Calculated results with some random noise added

We ran approximate HSE06 on the C_Si-Va_Si complex in zinc blende Si0.5Ge0.5 (alloy in an ordered configuration) (remark: C_Si–v_Si(+2) can rearrange into a lower defect; C_Si–v_Si can rearrange into a lower defect; at or just beyond a band edge in HSE06) and found that its (+/2+) defect level above the top of the valence band is 0.25 eV.
When the C_O-Sc_Hf complex in ordered Hf0.5Zr0.5O2 [No. 7] (alloy in an ordered configuration) is calculated with approximate HSE06, the (+/2+) defect level above the top of the valence band is 3.38 eV.
When the Ca_Hf-Ti_Hf complex in monoclinic HfO2 is calculated with approximate HSE06 (remark: the host may rearrange around Ca_Hf–Ti_Hf(0)), the (2−/0) defect level above the top of the valence band is 1.17 eV.
We ran approximate HSE06 on the Mn_Ga-Va_Ga complex in alpha-GaN and found that its (2−/−) defect level above the top of the valence band is 2.1 eV.